Surrogate-model predictions

ferroelectric orthorhombic HfO2, As at the Hf position next to W at the Hf position | ML-HSE | pairing energy (isolated defects minus complex) for As_Hf (q = +1) + W_Hf (q = 0) ⇌ (As_Hf–W_Hf) (q = +1): 0.46 eV
θ-Al2O3 [#12], La at the Al position next to the C interstitial | ML-estimated HSE | pairing energy (isolated defects minus complex) for La_Al (q = 0) + C_i (q = 0) ⇌ (La_Al–C_i) (q = 0): 0.37 eV
m-ZrO2, S at the O position next to Ta at the Zr position | ML-HSE (remark: shallow levels aren't counted) | (+5/+3) level's depth below the conduction band minimum: 3.95 eV
3C-SiC, Be at the Si position next to Na at the C position | estimated HSE | pairing energy (isolated defects minus complex) for neutral pair from neutral constituents: 4.13 eV